Surrogate-model predictions

ZnO in P63mc, Co_int carrying total charge +3, wurtzite; estimated r2SCAN; migration enthalpy: 1.15 eV